Estimates, from a fitted model

For each compound: ML-estimated Hill shear modulus [gigapascals]; ML-estimated Debye temperature [K]; ML-estimated Young's modulus E [GPa]
Ce10Ta2Sb: 20.5 150 53
HgAu2Cl8: 6.2 120 16.6
P63mc Sr4I6Se: 11.6 150 29.4
CaFeSnC2S8: 13.2 240 33.3
Y0.4Gd0.6: 22.6 190 56
Ti2InSbPt2: 60 300 157
Gd2Mn2O7: 100 530 247
PbLiF3: 30.6 290 74
As1.87CoP1.13: 104 470 241
SSi2: 28.7 410 69
Be2GeS4: 38.1 450 97
PTm: 66 350 156
P0.1Sb1.9Te3: 17.6 160 45.5
Sm2SrAl2S7: 31.2 310 78
CsCoCl0.9F2.1: 16.9 230 43.0
Ni0.7Co0.3Ti2O5: 75 600 206